Estimated by a model fitted to DFT

[ML-HSE06] zinc-blende Si0.5Ge0.5 (F-43m), Cu interstitial complexed with a Cr interstitial, an ordered alloy: E_b for neutral pair from neutral constituents (positive if bound) = 0.87 eV
[ML-predicted HSE06] 4H-SiC (P63mc), Pd on C's site next to Ti on Si's site: E_b for (Pd_C-Ti_Si)^•• formed from Pd_C^•• + Ti_Si^× (positive if bound) = 0.91 eV
[surrogate HSE06] rutile SnO2, Y incorporated on the Sn sublattice complexed with Lu incorporated on the Sn sublattice: E_b for neutral pair from neutral constituents (positive if bound) = 0.76 eV
[ML-estimated HSE06] rhombohedral AlLaO3, diffusion of interstitial Nb, 3+ charge state: migration barrier = 2.57 eV
[estimated HSE06] α-quartz SiO2 (P3_221), native Si interstitial complexed with a F interstitial (remark: shallow levels aren't counted): transition level ε(-/2-) measured from the VBM = 7.54 eV
[ML-r²SCAN] ordered crystalline ZnGaInO4, diffusion of interstitial Si, 2+ charge state: migration barrier = 1.35 eV
[surrogate HSE06] h-BN (P63/mmc), Cd on B's site next to Mg on B's site: E_b for (Cd_B-Mg_B)^× formed from Cd_B^× + Mg_B^× (positive if bound) = 1.39 eV
[ML-HSE06] baddeleyite (ZrO2), Ta incorporated on the Zr sublattice complexed with Nb incorporated on the Zr sublattice (remark: shallow levels aren't counted): transition level ε(+/0) measured from the VBM = 4.23 eV
[surrogate HSE06] InP, Zn incorporated on the In sublattice complexed with Ni incorporated on the In sublattice: E_b for (Ni_In-Zn_In)′ formed from Ni_In^× + Zn_In′ (positive if bound) = 0.08 eV
[ML-predicted HSE06] alpha-Al2O3 (R-3c), Li on Al's site next to N on O's site: E_b for (Li_Al-N_O)′′ formed from Li_Al′′ + N_O^× (positive if bound) = 0.11 eV
[ML-estimated HSE06] monoclinic HfO2 (P21/c), Re on Hf's site next to Ta on Hf's site: E_b for neutral pair from neutral constituents (positive if bound) = 0.22 eV
[ML-HSE06] GaN, Zn incorporated on the Ga sublattice complexed with Se incorporated on the N sublattice (remark: shallow levels aren't counted): transition level ε(+/0) measured from the VBM = 0.02 eV
[estimated HSE06] GaAs, In incorporated on the Ga sublattice complexed with C incorporated on the As sublattice: E_b for (C_As-In_Ga)′ formed from C_As′ + In_Ga^× (positive if bound) = 0.07 eV
[ML-predicted HSE06] anatase TiO2, Li interstitial complexed with Se incorporated on the O sublattice: E_b for neutral pair from neutral constituents (positive if bound) = 0.02 eV
[ML-r²SCAN] diamond-cubic C, diffusion of interstitial vanadium, 3+ charge state: migration barrier = 2.52 eV
[ML-estimated HSE06] AlN, diffusion of N-site Cl via N vacancies, 1+ charge state: migration barrier = 5.13 eV